Calculated results with some random noise added

approximate HSE06 gives vacancy-assisted N on S sites (with V_S), q = -1 in WS2 (bulk 2H) an activation energy for migration (within the (0 0 1) plane) of 3.87 eV.
approximate HSE06 predicts that Pt interstitial carrying total charge 0 in Ga2O3 (β-phase) has a migration barrier (along [0 1 0]) of 0.78 eV.
approximate r2SCAN gives In on interstitial sites [+1] in 4H-SiC a migration barrier (within the (0 0 1) plane) of 2.97 eV.
approximate r2SCAN gives migration of interstitial Mg in CaF2 in Fm-3m (fluorite-type, charge +2) a migration barrier (in all three dimensions) of 1.93 eV.
approximate r2SCAN gives diffusing B interstitials carrying total charge +1 in C (diamond-cubic) a migration energy (in all three dimensions) of 0.48 eV.
approximate HSE predicts that interstitial vanadium diffusion in cubic ordered Si0.5Ge0.5 in F-43m (ordered zinc-blende, charge state 0, unpaired electrons: 1) (remark: If the spin changes on the way, to 5 unpaired electrons, the barrier in r2SCAN could be as low as 0.89 eV; If the spin changes on the way, to 5 unpaired electrons, the barrier in HSE06 could be as low as 0.68 eV; If the spin changes on the way, to 3 unpaired electrons, the barrier in r2SCAN could be as low as 1.07 eV; If the spin changes on the way, to 3 unpaired electrons, the barrier in HSE06 could be as low as 0.86 eV) has a 3D migration barrier of 0.95 eV.
approximate r2SCAN predicts that interstitial Ar carrying total charge 0 in AlN (wurtzite) (remark: r2SCAN's barrier changed by +0.46 eV from the smaller supercell to the larger, so it may not be converged in the cell's size) has a migration barrier (within the (0 0 1) plane) of 1.27 eV.
approximate r2SCAN gives the +5 state of the As interstitial in LiTaO3 (rhombohedral) (remark: The lowest form's or the saddle's largest moves, in the smaller cell and then in HSE06, add up to over 0.8 Å, so HSE06's value is less sure) a migration barrier (in all three dimensions) of 2.74 eV.
approximate r2SCAN predicts that mobile interstitial P in the +1 charge state in BAs in F-43m (zinc-blende) has a migration barrier (in all three dimensions) of 1.1 eV.
approximate r2SCAN gives the -1 state of vacancy-mediated In_Si (V_Si partner) in silicon (remark: In r2SCAN, at the lowest form, the triplet lies only +0.02 eV from the closed shell before it relaxes, and it has a path only in the smaller cell) a migration energy (in all three dimensions) of 2.33 eV.
approximate HSE06 predicts that Ru interstitial, q = +1 in α-Al2O3 (unpaired electrons: 1) has an energy barrier for diffusion (excluding formation) (within the (0 0 1) plane) of 3.31 eV.
approximate r2SCAN gives antimony migration by the interstitial mechanism in GeO2 in P3121 (α-quartz, charge +3) a diffusion barrier (along [0 0 1]) of 1.06 eV.
approximate r2SCAN gives the +1 state of F on interstitial sites in SrTiO3 in I4/mcm (tetragonal) (remark: r2SCAN's barrier changed by +0.56 eV from the smaller supercell to the larger, so it may not be converged in the cell's size; At the highest saddle the closed shell isn't the lowest electronic state) a migration barrier (in all three dimensions) of 2.83 eV.
approximate r2SCAN gives Y_Zr with a neighbouring V_Zr in the -5 charge state in ZrO2 (monoclinic) (remark: The guest and the vacancy have formal charges of one sign, so they may repel, and be kept together only by the definition) a migration barrier (along [0 0 1]) of 2.23 eV.
approximate HSE06 gives Mg on Zn moving with a neighbouring V_Zn with charge -2 in ZnS (zinc-blende) a hopping barrier for long-range diffusion (in all three dimensions) of 1.47 eV.
approximate HSE06 predicts that Ni migration by the interstitial mechanism in ZnTe in F-43m (zinc-blende, charge 0) has a hopping barrier for long-range diffusion (in all three dimensions) of 0.12 eV.